Estimated by a model fitted to DFT

Task: estimate the ML-HSE06 result for the As-on-Ge substitution adjacent to one Y atom in place of a host Ge atom in tetragonal GeO2 (remark: shallow levels aren't counted).
Answer: ε(+1/0) − E_V 0.37 eV

Q: What does ML-predicted HSE06 give for a Co interstitial beside a W_Zn substitution in InGaZnO4 (space group P2/m) (an ordered alloy)?
A: The binding energy associated with W_Zn(+1) + Co_i(+1) → W_Zn–Co_i(+2) is -0.17 eV.

Task: estimate the estimated HSE06 result for a nearest-neighbor pair of Ca in place of one Si atom and a B_Si substitution in α-quartz SiO2 (remark: shallow levels aren't counted).
Answer: location of ε(+1/0) above the valence band edge 0.85 eV

Q: What does ML-estimated r2SCAN give for the interstitial Mo atom [+4] in α-Al2O3?
A: The long-range migration barrier is 4.11 eV.

Q: What does surrogate HSE06 give for P on the C site paired with the Si vacancy in 4H-SiC (space group P63mc)?
A: The binding energy (Fermi level at mid-gap) is 2.44 eV.

Task: estimate the ML-estimated HSE06 result for the 1NN complex of the B_Sc substitutional defect with Al substituting for Sc in cubic Sc2O3 (space group Ia-3).
Answer: charge-conserving binding energy for Al_Sc(0) + B_Sc(+1) → Al_Sc–B_Sc(+1) 0.51 eV

Task: estimate the surrogate HSE06 result for Ca on Zr's site next to a vacancy of Zr in Hf0.5Zr0.5O2 in hafnia's polar orthorhombic form, with Hf and Zr in alternate (001) planes.
Answer: binding energy (positive if they attract) (Fermi level at mid-gap) -0.86 eV

Task: estimate the surrogate HSE06 result for P on La's site next to Sr on La's site in hexagonal La2O3 (space group P-3m1) (remark: shallow levels aren't counted).
Answer: +1/-1 level, VBM-referenced 3.9 eV

Task: estimate the ML-predicted HSE06 result for N on O's site next to S on O's site in bixbyite In2O3 (remark: shallow levels aren't counted).
Answer: +5/+3 transition level relative to the CBM (downward) 2.14 eV

Q: What does ML-predicted HSE06 give for a complex of silver replacing a hafnium atom and niobium substituting for hafnium in monoclinic HfO2 (space group P21/c) (remark: shallow levels aren't counted)?
A: The +1/0 level relative to the VBM is 0.69 eV.

Q: What does ML-predicted HSE06 give for substitutional Sn on the Si sublattice next to a Be_i interstitial in diamond cubic Si?
A: The defect-pair binding energy for Sn_Si(0) + Be_i(+2) → Sn_Si–Be_i(+2) is 0.1 eV.

Q: What does surrogate HSE06 give for the 0 state of W interstitial in ZnS (zinc-blende)?
A: The long-range migration barrier is 1.25 eV.